Surrogate-model predictions

monoclinic HfO2 (P21/c), As on O's site next to Fe on Hf's site by ML-HSE (remark: shallow levels aren't counted) → transition level above valence band (+1/-1) 2.76 eV